NiBr2 [P63mc]
functional: ML-r2SCAN+rVV10
remark: without LO-TO splitting
highest optical phonon frequency at Γ: 234 cm^-1

AlFe3H5O3 [Fmm2]
functional: ML-r2SCAN+U
remark: without LO-TO splitting
highest optical phonon frequency at Γ: 2232 cm^-1

Fr<sub>2</sub>RbH<sub>3</sub> [I4/mmm, no. 139]
functional: ML-r²SCAN
remark: without LO-TO splitting
highest optical phonon frequency at Γ: 816 cm^-1

BiHfSnO6 [P42nm]
functional: ML-r²SCAN
remark: without LO-TO splitting
highest optical phonon frequency at Γ: 712 cm^-1

LiIn2SnBr5 [Cmc21]
functional: ML-r2SCAN+rVV10
remark: without LO-TO splitting
highest optical phonon frequency at Γ: 327 cm^-1

Y<sub>2</sub>UO<sub>6</sub> [Immm, no. 71]
functional: ML-r²SCAN
remark: without LO-TO splitting
highest optical phonon frequency at Γ: 657 cm^-1

ScNbPt<sub>2</sub>Bi<sub>2</sub> [Pmn2<sub>1</sub>, no. 31]
functional: ML-r²SCAN
remark: without LO-TO splitting
highest optical phonon frequency at Γ: 237 cm^-1

SrAc<sub>2</sub>Se<sub>4</sub> [Pnma, no. 62]
functional: ML-r2SCAN+rVV10
remark: without LO-TO splitting
highest optical phonon frequency at Γ: 185 cm^-1

KNiGa2(PO4)3·2H2O [No. 15]
functional: ML-r2SCAN+U
remark: without LO-TO splitting
highest optical phonon frequency at Γ: 3670 cm^-1

Ta2Te3 [C2/m]
functional: ML-r²SCAN
remark: without LO-TO splitting
highest optical phonon frequency at Γ: 221 cm^-1

YW<sub>2</sub>MoO<sub>8</sub> [P2/c, no. 13]
functional: ML-HSEsol
remark: without LO-TO splitting
highest optical phonon frequency at Γ: 847 cm^-1

Zn<sub>2</sub>AuInTe<sub>4</sub> [I-42m, no. 121]
functional: ML-r2SCAN+rVV10
remark: without LO-TO splitting
highest optical phonon frequency at Γ: 180 cm^-1